Estimated by a model fitted to DFT

With surrogate HSE06, we obtain for substitutional Be on the Hf sublattice paired with interstitial Be in HfZrO4 [Pc] (an ordered alloy) a binding energy (positive if they attract) (Be_Hf(0) + Be_i(+2) → Be_Hf–Be_i(+2)) of 1.42 eV.
With ML-HSE06, we obtain for Sc on the Hf site paired with a Ta atom occupying a Hf site in monoclinic HfO2 [P21/c] a complex binding energy, Sc_Hf(0) + Ta_Hf(+1) → Sc_Hf–Ta_Hf(+1) of 0.07 eV.
Calculations on Li on the Si sublattice and an interstitial H atom on neighbouring sites in α-quartz SiO2 [P3221] with ML-predicted HSE06 yield an energy gain upon Li_Si(-2) + H_i(+1) → Li_Si–H_i(-1) of 3.96 eV.
Calculations on a single Mg atom replacing Ge next to one C atom in place of a host Ge atom in alpha-quartz GeO2 [P3121] with ML-HSE06 yield a binding energy of the pair in charge state -2 of 0.67 eV.
With surrogate HSE06, we obtain for the nearest-neighbour configuration of the Zr_La substitutional defect and Mg substituting for Al in rhombohedral LaAlO3 [R-3c] a binding energy for all-neutral constituents of 4.84 eV.
With surrogate HSE06, we obtain for the Y_Ga-Na_i complex in wurtzite GaN a Fermi-level-dependent binding energy at mid-gap of 0.12 eV.
Calculations on the nearest-neighbour configuration of one Na atom in place of a host Zn atom and the Fe_Zn substitutional defect in zinc-blende ZnS with ML-estimated HSE06 yield a binding energy of the neutral pair of 1.15 eV.
Calculations on S on the O sublattice paired with Sc substituting for Ti at nearest-neighbour distance in rutile TiO2 [P42/mnm] with ML-estimated HSE06 yield a binding energy for S_O(+4) + Sc_Ti(-1) → S_O–Sc_Ti(+3) of 0.37 eV.
Calculations on Cl substituting for Si and one Ti atom in place of a host Si atom side by side in 4H-SiC [P63mc] with surrogate HSE06 yield a binding energy (positive if they attract) (Cl_Si(+2) + Ti_Si(0) → Cl_Si–Ti_Si(+2)) of 0.29 eV.
With estimated HSE06, we obtain for a nearest-neighbor pair of interstitial Co and an Ag_Sr substitution in antiferrodistortive SrTiO3 a binding energy associated with Ag_Sr(-1) + Co_i(+2) → Ag_Sr–Co_i(+1) of 0.67 eV.
With estimated HSE06, we obtain for the B_Si-V_O pair in zircon-type ZrSiO4 a binding energy in the neutral charge state of 3.52 eV.
With ML-HSE06, we obtain for a complex of a single Ta atom replacing La and an interstitial Ni atom at nearest-neighbour separation in hexagonal La2O3 [P-3m1] an energy released by the reaction Ta_La(+2) + Ni_i(+1) → Ta_La–Ni_i(+3) of 0.26 eV.
Calculations on beryllium at a molybdenum site paired with a molybdenum vacancy in 2H-MoS2 [P63/mmc] with ML-estimated HSE06 yield a binding energy (positive if they attract) (Be_Mo(0) + v_Mo(-1) → Be_Mo–v_Mo(-1)) of 1.79 eV.
Calculations on the Sb_Si-Be_i pair in silicon with ML-HSE06 yield a binding energy (attraction positive) for Sb_Si(+1) + Be_i(0) → Sb_Si–Be_i(+1) of 0.37 eV.
Calculations on the 1NN complex of Cl at an interstitial site with K at an interstitial site in diamond (C) with ML-HSE06 yield a binding energy in the neutral charge state of 2.96 eV.
With ML-estimated HSE06, we obtain for a complex of Sn substituting for Ga and a Li atom at an interstitial site in zinc-blende GaAs a stabilization energy of the pair in Sn_Ga(+1) + Li_i(+1) + 2 e⁻ → Sn_Ga–Li_i(0) of -0.05 eV.